ML-r2SCAN+rVV10 gives monoclinic NaF3·H2O (space group C2/m) a heat of formation of -1.72 eV/atom.